Learned estimates of DFT results (not calculations)

Q: What does ML-HSE06 give for Cs4Rb2Tl3I3Br6 [Pnnm, no. 58]?
A: The predicted band gap is 3.8 eV.

Q: What does ML-r2SCAN give for TiPtZnAl [Pmmm, no. 47]?
A: The K_0 is 156 GPa.